Machine-learning estimates, not calculations

NbGe₂(0001)/FeSe₂(101) junction / ML-estimated r2SCAN+rVV10 (remark: this method failed a lab check: work of separation) / W_sep 1.6 J/m²
Pm-3m LuPd(100) on Pnma Co2Si(001) / ML-estimated r2SCAN+rVV10 / W_sep 3.7 J/m²
KCl(100)/SiC₂N₄(100) junction / ML-estimated r2SCAN+rVV10 / W_sep 0.4 J/m²
Ni(111)/Cu₆Sn₅(001) junction / ML-estimated r2SCAN+rVV10 / W_sep 2.9 J/m²
CoSi₂(110)/MgI₂(0001) junction / ML-estimated r2SCAN+rVV10 (remark: this method failed a lab check: work of separation) / W_sep 0.3 J/m²
Hf₂S(10-10)/Cu(111) junction / ML-estimated r2SCAN+rVV10 / W_sep 2.5 J/m²
TiTe₂(0001)/ScN(100) junction / ML-estimated r2SCAN+rVV10 (remark: this method failed a lab check: work of separation) / W_sep 0.7 J/m²
CrB(010)/Ti₃AlN(100) junction / ML-estimated r2SCAN+rVV10 / W_sep 6.3 J/m²
I4/mmm TiH2(101) on I4/mcm Ta2Ni(211) / ML-estimated r2SCAN+rVV10 / W_sep 3.5 J/m²
Gd₃Ga₅O₁₂(110)/ZnSe₂(110) junction / ML-estimated r2SCAN+rVV10 / W_sep 1.2 J/m²
Mo(110)/MgTe(10-10) junction / ML-estimated r2SCAN+rVV10 (remark: this method failed a lab check: work of separation) / W_sep 1.5 J/m²
Pm-3m Fe4N(110) on I4/mmm Rb2HgO2(110) / ML-estimated r2SCAN+rVV10 (remark: this method failed a lab check: work of separation) / W_sep 2 J/m²
Ce(001) on TiSi(001) (FeB type) / ML-estimated r2SCAN+rVV10 (remark: this method has passed no lab check, and failed one on pairs that react) / W_sep 2.7 J/m²
NdCd(110)/Tb(0001) junction / ML-estimated r2SCAN+rVV10 / W_sep 2.2 J/m²
Ni(110)/Rb₂PtCl₆(111) junction / ML-estimated r2SCAN+rVV10 (remark: this method failed a lab check: work of separation) / W_sep 1.2 J/m²
Pd(111)/NbGe₂(10-10) junction / ML-estimated r2SCAN+rVV10 / W_sep 3.8 J/m²
In(110)/RbTbSe₂(10-11) junction / ML-estimated r2SCAN+rVV10 (remark: this method failed a lab check: work of separation) / W_sep 0.4 J/m²
HoMg(110)/Nb(110) junction / ML-estimated r2SCAN+rVV10 / W_sep 2.9 J/m²
Fm-3m VH2(110) on I222 Ag2BaSnSe4(001) / ML-estimated r2SCAN+rVV10 (remark: this method failed a lab check: work of separation) / W_sep 1.2 J/m²
Ca(001) on NaTaO₃(001) (orthorhombic perovskite type) / ML-estimated r2SCAN+rVV10 (remark: this method failed a lab check: a work of adhesion's change between two substrates) / W_sep 1.4 J/m²
Sb(0001) on RhSi(001) (FeSi type) / ML-estimated r2SCAN+rVV10 (remark: this method has passed no lab check, and failed one on pairs that react) / W_sep 1.2 J/m²
LaNi₂(110)/Ca₂Ga₂O₅(010) junction / ML-estimated r2SCAN+rVV10 (remark: this method failed a lab check: work of separation) / W_sep 2.1 J/m²
Y(0001) on MoSi2(101) (molybdenum disilicide structure) / ML-estimated r2SCAN+rVV10 (remark: this method has passed no lab check, and failed one on pairs that react) / W_sep 3.4 J/m²
Ca(111)/Ca₃BiN(110) junction / ML-estimated r2SCAN+rVV10 (remark: this method failed a lab check: work of separation) / W_sep 0.9 J/m²